Estimated by a model fitted to DFT

ML-estimated HSE06 run on 4H-silicon carbide (space group P63mc), fluorine atom occupying a silicon lattice site adjacent to a gallium atom occupying a silicon lattice site (remark: shallow levels aren't counted) finished: transition level above valence band (0/-1) = 2.35 eV
ML-estimated HSE06 run on gallium arsenide (GaAs), indium atom occupying a gallium lattice site adjacent to a molybdenum atom occupying a gallium lattice site (remark: shallow levels aren't counted) finished: transition level above valence band (0/-1) = 1.2 eV
ML-predicted HSE06 run on HfZrO4 (space group Pc), Al on Zr's site next to Ba on Zr's site, an ordered alloy (remark: shallow levels aren't counted) finished: transition level above valence band (0/-1) = 1.02 eV
surrogate HSE06 run on gallium nitride (GaN), hafnium atom occupying a gallium lattice site adjacent to a hafnium atom occupying a gallium lattice site (remark: shallow levels aren't counted) finished: transition level above valence band (+2/+1) = 2.99 eV
ML-estimated HSE06 run on hafnon (hafnium silicate), silver atom occupying a hafnium lattice site adjacent to a boron atom occupying a hafnium lattice site (remark: shallow levels aren't counted) finished: transition level above valence band (0/-1) = 0.85 eV
estimated HSE06 run on β-Si3N4 (space group P63/m), B on Si's site next to Zr on Si's site (remark: shallow levels aren't counted) finished: transition level above valence band (-2/-3) = 5.59 eV
estimated HSE06 run on indium phosphide (InP), arsenic atom occupying an indium lattice site adjacent to a phosphorus antisite on the indium site (remark: shallow levels aren't counted) finished: transition level above valence band (+2/+1) = 0.94 eV
estimated HSE06 run on rhombohedral LaAlO3 (space group R-3c), Re on Al's site next to interstitial Ni (remark: shallow levels aren't counted) finished: transition level above valence band (+1/0) = 4.02 eV